# ML estimates for materials that may not exist (not calculations)

[ML-HSE] tetragonal As2PSn3 (space group I4/mmm, no. 139): estimated bandgap = 0.00 eV
[ML-r2SCAN+rVV10] tetragonal KRh2Sb2 (space group I4/mmm, no. 139): estimated bandgap = 0.00 eV